{"formula": "Ir3Rh4Zn", "sg": "P4/mmm", "xc": "ML-r2SCAN", "ε2^inter(1.25 eV)": 65}
{"formula": "orthorhombic B₄In₁₀Pd₅Ti", "sg": "Cmmm, No. 65", "xc": "ML-r2SCAN", "ε2^inter(1.25 eV)": 36.7}
{"formula": "tetragonal Mg₅NiPd₄", "sg": "P4/mmm, No. 123", "xc": "ML-r2SCAN", "ε2^inter(1.25 eV)": 12.8}
{"formula": "monoclinic Na₃Zn₂", "sg": "C2/m, No. 12", "xc": "ML-r2SCAN", "ε2^inter(1.25 eV)": 17.1}
{"formula": "CuAl2S4", "sg": "I-42m", "xc": "ML-r2SCAN", "ε2^inter(1.25 eV)": 1.21}
{"formula": "orthorhombic Ag₁₀Sc₂₇Te₁₄", "sg": "Pmmm, No. 47", "xc": "ML-r2SCAN", "ε2^inter(1.25 eV)": 19.9}
{"formula": "orthorhombic Al₇La₈Nb₁₄Sb₇Y", "sg": "Pmmm, No. 47", "xc": "ML-r2SCAN", "ε2^inter(1.25 eV)": 26.7}
{"formula": "Sr2PdTiO", "sg": "P-6m2", "xc": "ML-r2SCAN", "ε2^inter(1.25 eV)": 13.6}
{"formula": "tetragonal CoMg₂Ni₂Zn₅", "sg": "P4/mbm, No. 127", "xc": "ML-r2SCAN", "ε2^inter(1.25 eV)": 33.3}
{"formula": "MnSi", "sg": "P213", "xc": "ML-r2SCAN", "ε2^inter(1.25 eV)": 22.5}
{"formula": "tetragonal Ca₅PtSi₂", "sg": "I4/mcm, No. 140", "xc": "ML-r2SCAN", "ε2^inter(1.25 eV)": 13.6}
{"formula": "rhombohedral As₂BN₃Ti₉", "sg": "R3m, No. 160", "xc": "ML-r2SCAN", "ε2^inter(1.25 eV)": 31.7}
{"formula": "tetragonal Ag₂Ga₅Ge", "sg": "I4/mcm, No. 140", "xc": "ML-r2SCAN", "ε2^inter(1.25 eV)": 64}
{"formula": "Sc5Pd6Cu", "sg": "C2/m", "xc": "ML-r2SCAN", "ε2^inter(1.25 eV)": 13.3}
{"formula": "trigonal Pt₆SnZn₂", "sg": "P3̄m1, No. 164", "xc": "ML-r2SCAN", "ε2^inter(1.25 eV)": 31.2}
{"formula": "La2Pd2Au", "sg": "Cmmm", "xc": "ML-r2SCAN", "ε2^inter(1.25 eV)": 18.7}
{"formula": "Cd5In4Cu14Rh", "sg": "P-1", "xc": "ML-r2SCAN", "ε2^inter(1.25 eV)": 35.0}
{"formula": "rhombohedral Cu₃HfNiTe₁₁", "sg": "R3m, No. 160", "xc": "ML-r2SCAN", "ε2^inter(1.25 eV)": 29.0}
{"formula": "tetragonal C₂Ce₂Nb", "sg": "P4₂/mnm, No. 136", "xc": "ML-r2SCAN", "ε2^inter(1.25 eV)": 26.7}
{"formula": "PdPt2Cu", "sg": "R-3m", "xc": "ML-r2SCAN", "ε2^inter(1.25 eV)": 32.3}
{"formula": "Ba2Si6AgRh", "sg": "P-4m2", "xc": "ML-r2SCAN", "ε2^inter(1.25 eV)": 24.1}
{"formula": "LaMnCoGe2", "sg": "I-4m2", "xc": "ML-r2SCAN", "ε2^inter(1.25 eV)": 24.8}
{"formula": "orthorhombic Ba₃Pd₃Sn", "sg": "Cmcm, No. 63", "xc": "ML-r2SCAN", "ε2^inter(1.25 eV)": 19.8}
{"formula": "monoclinic Co₄CsGa₂", "sg": "C2/m, No. 12", "xc": "ML-r2SCAN", "ε2^inter(1.25 eV)": 19.5}